formula  symmetry  case  functional  result
cubic ZrMg2O4  Fd-3m, No. 227  evaluated at temperature T = 300 K  ML-r²SCAN  lattice thermal conductivity κ_l in the absence of isotopic disorder 18.7 W/mK
monoclinic SrSiP2  C2/c, No. 15  -  ML-r²SCAN+rVV10  lattice contribution to the thermal conductivity at 300 K (directional average, single isotope per element, r2SCAN + BTE) 1.83 W/mK
monoclinic Sr(NO2)2·H2O  P21, No. 4  evaluated at temperature T = 300 K  ML-r²SCAN+U  lattice thermal conductivity κ_l in the absence of isotopic disorder 1.34 W/mK
hexagonal CuInBaSe3  P6422, No. 181  evaluated at temperature T = 300 K  ML-r²SCAN+rVV10  lattice thermal conductivity κ_l in the absence of isotopic disorder 1.16 W/mK
half-Heusler SnPdZr  -  -  ML-r²SCAN+rVV10  lattice contribution to the thermal conductivity at 300 K (directional average, single isotope per element, r2SCAN + BTE) 17.2 W/mK
tetragonal La2N2Sb  P41212, No. 92  -  ML-r²SCAN+rVV10  lattice contribution to the thermal conductivity at 300 K (directional average, single isotope per element, r2SCAN + BTE) 2.82 W/mK
monoclinic Al3TlRbCs3S8  C2, No. 5  evaluated at temperature T = 300 K  ML-r²SCAN+rVV10  lattice thermal conductivity κ_l in the absence of isotopic disorder 0.46 W/mK
monoclinic AgCuCs4P2  C2/m, No. 12  evaluated at temperature T = 300 K  ML-r²SCAN+rVV10  lattice thermal conductivity κ_l in the absence of isotopic disorder 0.69 W/mK